amorphous Na55Ta35Lu10 oxide | ML-r²SCAN (remark: a learned potential made the glass) | static dielectric constant 12